Machine-learning estimates, not calculations

## Cu(111)/ThP(100)
surrogate r²SCAN+rVV10 results
work of separation: 2.13 J m-2